compound  space group  method  plasma frequency [eV]
orthorhombic Sc2NiPtP4  Amm2, #38  ML-r2SCAN  3.8